Surrogate-model predictions for possibly hypothetical materials.

When the (102) surface of Zn3BeTe4 [I-42m] is calculated with ML-r2SCAN, the ionization potential is 5.46 eV.